Estimated by a model fitted to DFT

When a film of YIr2(110) on Si(100) is calculated with ML-estimated r²SCAN+rVV10 (remark: this method failed a lab check: work of separation), the W_sep is 4.13 J/m2. We ran ML-estimated r²SCAN+rVV10 on a film of InGaO3(0001) on cubic CdS(110) and found that its W_sep is 1.15 J/m2. When Pnma PtGe(001) on P6/mmm ScB2(0001) is calculated with ML-estimated r²SCAN+rVV10, the W_sep is 3.39 J/m2. When P-3m1 Ni2In3(10-10) on Pm-3m TbHg(100) is calculated with ML-estimated r²SCAN+rVV10, the W_sep is 2.92 J/m2. When a film of LaPt2(100) on MoN(10-10) is calculated with ML-estimated r²SCAN+rVV10, the W_sep is 2.87 J/m2. When a film of YAg(111) on Ag2SO4(001) is calculated with ML-estimated r²SCAN+rVV10 (remark: this method failed a lab check: work of separation), the W_sep is 2.58 J/m2. We ran ML-estimated r²SCAN+rVV10 on Fm-3m Ir(111) on P-6m2 LiPd(10-11) and found that its W_sep is 3.62 J/m2. When Fd-3m YRh2(100) on C2/m TaSb2(20-1) is calculated with ML-estimated r²SCAN+rVV10, the W_sep is 2.49 J/m2. When a film of CrSi2(10-10) on KLuS2(0001) is calculated with ML-estimated r²SCAN+rVV10, the W_sep is 0.39 J/m2. When Immm CsS(101) on F-43m InAs(110) is calculated with ML-estimated r²SCAN+rVV10, the W_sep is 0.48 J/m2. When a film of TiAl3(112) on BaAgSb(0001) is calculated with ML-estimated r²SCAN+rVV10 (remark: this method failed a lab check: work of separation), the W_sep is 0.64 J/m2. We ran ML-estimated r²SCAN+rVV10 on a film of PrB6(111) on NiSb(10-10) and found that its W_sep is 0.96 J/m2. When a film of SnF3(100) on BaZrO3(110) is calculated with ML-estimated r²SCAN+rVV10, the W_sep is 1.3 J/m2. When P213 CoSi(100) on Fd-3m LiGa(111) is calculated with ML-estimated r²SCAN+rVV10, the W_sep is 1.73 J/m2. We ran ML-estimated r²SCAN+rVV10 on the N-terminated antiperovskite-type Ti3AlN(001)–Li(110) interface (remark: this method has passed no lab check, and failed one on pairs that react) and found that its W_sep is 1.62 J/m2. We ran ML-estimated r²SCAN+rVV10 on a film of NbB(010) on Ta2Se3(10-1) and found that its W_sep is 2.26 J/m2. We ran ML-estimated r²SCAN+rVV10 on a film of tetragonal MoO2(101) on Ar(110) (remark: this method failed a lab check: work of separation) and found that its W_sep is 0.32 J/m2. When a film of HfTe3(001) on Co2MnGe(110) is calculated with ML-estimated r²SCAN+rVV10, the W_sep is 1.8 J/m2. We ran ML-estimated r²SCAN+rVV10 on a film of Au(111) on LiB3O5(100) (remark: this method failed a lab check: work of separation) and found that its W_sep is 0.55 J/m2. We ran ML-estimated r²SCAN+rVV10 on P4/mcc NbTe4(111) on P63/mmc NbSe2(0001) and found that its W_sep is 0.35 J/m2. When the cubic perovskite-type SrVO3(110)–CuAu(101) interface is calculated with ML-estimated r²SCAN+rVV10 (remark: this method has passed no lab check, and failed one on pairs that react), the W_sep is 0.87 J/m2. We ran ML-estimated r²SCAN+rVV10 on a film of cubic CuI(110) on BaZnO2(0001) and found that its W_sep is 0.54 J/m2. We ran ML-estimated r²SCAN+rVV10 on a film of K2MgH4(001) on tetragonal GeO2(100) and found that its W_sep is 0.53 J/m2. When a film of FePt(001) on Ni2Si(101) is calculated with ML-estimated r²SCAN+rVV10, the W_sep is 4.4 J/m2. We ran ML-estimated r²SCAN+rVV10 on a film of V3Sb(110) on NiAl(110) and found that its W_sep is 4.35 J/m2. We ran ML-estimated r²SCAN+rVV10 on a film of TmIn3(100) on TbAs(100) and found that its W_sep is 1.4 J/m2. We ran ML-estimated r²SCAN+rVV10 on a film of bcc W(100) on Pd(100) and found that its W_sep is 5.36 J/m2. We ran ML-estimated r²SCAN+rVV10 on a film of Cs(100) on Ti4O5(100) and found that its W_sep is 0.75 J/m2. We ran ML-estimated r²SCAN+rVV10 on a film of Pd(111) on PdAs2(111) and found that its W_sep is 3.38 J/m2. When a film of Ba2NF(0001) on AlAs(111)A is calculated with ML-estimated r²SCAN+rVV10, the W_sep is 1.27 J/m2. When a film of NbTe4(100) on ZrN(100) is calculated with ML-estimated r²SCAN+rVV10, the W_sep is 1.1 J/m2. We ran ML-estimated r²SCAN+rVV10 on a film of ThGe(100) on Pt2Ge(10-10) and found that its W_sep is 2.99 J/m2.